Rough figures, taken from calculations and perturbed at random.

In this work, the unrelaxed work of adhesion for the interface between largely disordered Lu₃W and amorphous HfSiO₄, with 7 interfacial O atoms per nm² (remark: a learned potential made the glass) at the approximate r²SCAN level is 3.55 J/m².
For vacancy-assisted diffusion of substitutional cobalt on rhodium sites in Rh (rhodium), the approximate r²SCAN activation energy of diffusion is about 3.63 eV.
The approximate HSE06 + SOC prediction for the ΔSBH for electrons of substitutional As on Si site 2 (3 Ge and 1 Si neighbors) in layer 5 of the a-Ni₀.₅₀(Si,Ge)0.50/Si₀.₅Ge₀.₅ interface (sample 4) is about -1.2 eV.
For Li on Zn's site next to N on O's site in wurtzite ZnO (P63mc), the metastable donor level (+1/0) below Ec expected from approximate HSE is 1.32 eV.
Within approximate HSE06 + SOC, the valence band offset ΔEv (positive if lower in the second layer) for GaAsP (12.5% P)/AlGaAs (93.75% Al), (110) orientation, at the in-plane lattice constant of Al₀.₅₆₂₅Ga₀.₄₃₇₅As comes to 0.40 eV.
The short answer is that the approximate r2SCAN+rVV10 with HSE06 band edges valence band offset ΔEv (positive if lower in the top layer) for the SnSe₂/HfS₂ vdW heterojunction (remark: this method failed a lab check: barrier for holes) is about -0.7 eV.
The value we adopt for the approximate HSE transition level (+1/-1) below Ec of the hydrogen–zirconium complex (Hᵢ–Zr_Hf) in monoclinic hafnium oxide (P2₁/c) is 1.46 eV.
Checked the approximate r2SCAN+rVV10 with HSE06 band edges valence band offset ΔEv (positive if lower in the substrate) for a monoclinic SrGeO₃(111̄)/orthorhombic SrH₂(100) stack and got -3.5 eV.
Based on approximate r²SCAN, the E_seg at the most stable site for W in hcp Co at 400 K is estimated at about 0.01 eV.
Within approximate r²SCAN, the E_f^vac for Ge migration by the vacancy mechanism in W (Im-3m, bcc, on W's site, paired with a vacancy of W) comes to 3.80 eV.
Approximate r2SCAN+rVV10 with HSE06 band edges predicts the conduction band offset ΔEc (positive if lower in the substrate) for a cubic Ar(111)/monoclinic Ta₂O₅(100) stack to be 3.73 eV.
Here the segregation energy relative to the bulk for S_Ge at the a-Ti₀.₅₀(Si,Ge)0.50/Si₀.₅Ge₀.₅ contact (plane 3, site 6, 1 Ge + 3 Si neighbours, wide sample 1) is given by approximate r2SCAN (VASP, relaxed) as -1.1 eV.
